These calculated values have been blurred a little, so none is exact.

Evaluating the grain boundary segregation free energy for the Pd(Te) alloy at 700 K with approximate r²SCAN gives about -0.60 eV.
[approximate r²SCAN] The grain boundary segregation free energy for Ge in W at 400 K is -1.5 eV.
Density functional theory with approximate r²SCAN puts the grain boundary segregation free energy for the Ir(Os) alloy at 400 K at -0.14 eV.
Approximate r²SCAN puts the grain boundary segregation free energy for the Ir(Ti) alloy at 450 K at -0.08 eV.
Going by approximate r²SCAN, the grain boundary segregation free energy for the Ir(Rh) alloy at 800 K should be 0.08 eV.
[approximate r²SCAN] The grain boundary segregation free energy for the Cu(N) alloy at 500 K is about -0.65 eV.
The approximate r²SCAN value of the grain boundary segregation free energy for the Rh(vanadium) alloy at 800 K is -0.18 eV.
Checked the approximate r²SCAN grain boundary segregation free energy for vanadium in Mo at 500 K and got about -0.06 eV.
We consider S in Pt at 850 K, for which the approximate r²SCAN grain boundary segregation free energy is about -1.2 eV.
